Output of a DFT surrogate for known or invented materials (not first-principles results)

Mg5Pd6Ga (space group Immm)
functional: ML-r²SCAN
plasma frequency: 6.65 eV